Estimates, from a fitted model

At 300 K, BaCa₄Nb₄O₁₅ has an ML-estimated thermal conductivity of 1.33 W/(m K).
The ML-estimated coefficient of thermal conductivity of Ni₂Si₃ is close to 32 W/(m K).
OK so EuSbSe2O has an ML-estimated thermal conductivity λ of 0.381 W/mK.
The ML-estimated thermal conductivity of Al₀.₁Ga₀.₉N at room temperature is 26 W/m·K.